ML estimates for known or invented materials (not calculations).

Calculations on YSc4FeBPd4 [C2/c] with ML-r2SCAN yield a resistivity ρ at 300 K of 72 μΩ·cm.

Calculations on Na3Al17 [Fd-3m] with ML-r2SCAN yield a predicted energy gap of 0.0 eV.

With ML-HSE06, we obtain for Ba3CrO6 [Cmc21] an electronic dielectric constant of 3.6.

With ML-r2SCAN with HSE06 band edges, we obtain for a N atom occupying an O lattice site (N_O) in BaSi4O9 [P-6c2] (remark: further charges may be stable) an acceptor level (−/0) above Ev of 2.2 eV.

With ML-r2SCAN with HSE06 band edges, we obtain for a C atom occupying an O lattice site (C_O) in GeSi3O8 [P3221] (remark: further charges may be stable) an acceptor level (−/0) above Ev of 4.7 eV.

With ML-r2SCAN+rVV10, we obtain for Fddd TiGe2(010)/R-3m RbSmSe2(10-14), coincidence cell 2 (remark: this method failed a lab check) a work of separation per unit area of 0.6 J m⁻².

With ML-r2SCAN, we obtain for Sr2Ce4In2PbO15 [C2/c] a predicted energy gap of 2.1 eV.

Calculations on a Ho atom occupying a Ba lattice site (Ho_Ba) in Ba2Ti4O9F2 [C2/m] (at the allowed chemical potentials that minimize its formation energy) with ML-r2SCAN with HSE06 band edges (remark: further charges may be stable) yield a defect formation energy at mid-gap of -0.8 eV.

With ML-r2SCAN+rVV10 with HSE06 band edges, we obtain for Ag(111)/ML SnSe2 (remark: this method failed a lab check) an n-type Schottky barrier height of 0.0 eV.

Calculations on a Mg atom occupying a Hf lattice site (Mg_Hf) in hafnium titanate [P-1] with ML-r2SCAN with HSE06 band edges (remark: further charges may be stable) yield an acceptor level (−/0) above Ev of 1.1 eV.

Calculations on Mo3Fe3GeP2 [P-62m] with ML-LDA yield a compression modulus of 276 GPa.

With ML-r2SCAN+rVV10 with HSE06 band edges, we obtain for a Mg monovacancy (V_Mg) in Gd3MgAlS7 [P63] (at the allowed chemical potentials that minimize its formation energy) (remark: further charges may be stable) a defect formation energy at mid-gap of 0.9 eV.